All results below come from a machine-learned surrogate that estimates what the named method would give; none is a calculation or measurement. Some random noise has been added.

ML-predicted HSE06 puts the cumulative binding energy for the SiTe3V complex in Ge (Fd-3m) (remark: all defects neutral) at about 7.2 eV.
According to ML-predicted r2SCAN, the segregation energy per atom (most stable interface position minus a position inside the semiconductor) for S occupying one Si site where Pt2Ge meets Si(001) (remark: an idealized interface) equals -2.1 eV.
According to ML-predicted r2SCAN+rVV10, the relaxed separation energy per unit area for an overlayer of Cu3Au(111) on Al-ended 211 MAX-type Ti2AlN(0001) with 10.1 N atoms per square nanometre at the buried interface (remark: this method has passed no lab check, and failed one on pairs that react) equals 1.46 J/m2.
The defect-pair binding energy (all species neutral, positive for attraction) for the nearest-neighbour configuration of one Hf atom in an interstitial position and one W atom in an interstitial position in wurtzite BeO, according to ML-predicted HSE06, is 0.5 eV.
For a defect pair in germanium with Ru substituting for Ge next to an interstitial Fe atom, ML-predicted HSE06 gives the binding energy (separated minus paired, all defects neutral) as 1.5 eV.
[ML-predicted HSE06] The pairwise binding energy for Li at a site normally held by Zn as a nearest neighbour of La at a site normally held by Zn in InGaZnO4 (remark: all defects neutral) is 3.3 eV.
Next is the Be-on-Zr substitution immediately neighbouring the Pt-on-Si substitution in ZrSiO4 (I41/amd) (remark: all defects neutral), where ML-predicted HSE06 puts the pairwise binding energy at 1.95 eV.
Note on the In(101)/fluorite-type BaF2(111) stack with 3.0 atoms of Cl per square nanometre between the layers (remark: not checked against measurements): film-substrate work of separation (including relaxation, with the impurity remaining on the surface where it is more stable) with ML-predicted r2SCAN is 0.2 J/m².
What does ML-predicted HSE06 give for the binding energy (energy released when two neutral defects form a neutral pair) of a single As atom replacing W with the Ag-on-W substitution as its nearest neighbour in WS2 (P63/mmc)? 0.6 eV.
Q: What is the ML-predicted HSE06 pair binding energy (neutral charge states, negative if unbound) for the nearest-neighbour configuration of a single Fe interstitial and a substitutional Fe atom in Ge (Fd-3m)? A: about 2.04 eV.
Our ML-predicted r2SCAN+rVV10 estimate of the interfacial work of separation (both surfaces relaxed, impurity retained by the one that binds it more strongly) for the Sc(0001)/sinoite-type Si2N2O(110) interface after the addition of 3.0 Cr atoms per square nanometre (remark: this method failed its lab check) is 2.7 J/m².
